Formula; Symmetry; Case; Theory; Remark; Result
Ti₂Y₃Si₆GeSe₁₀; Imm2; -; ML-r2SCAN+rVV10; -; imaginary part of the interband dielectric function at 5 eV 10
Hg₇Cs₂; P3̄m1; -; ML-r2SCAN; -; R at λ = 633 nm 27 %
Cr₃CoCd₂S₈; R3̄m; -; ML-r2SCAN; -; frequency of the highest longitudinal optical (LO) mode at the Γ point 381 cm-1
ordered ZnTe₀.₈S₀.₂; Imm2; Fe_Zn, at the chemical potential limit most favorable to the defect; ML-r2SCAN+rVV10 with HSE06 band edges; further charges may be stable; formation energy E_f of the defect with charge -1 for a Fermi level at the top of the valence band 1.9 eV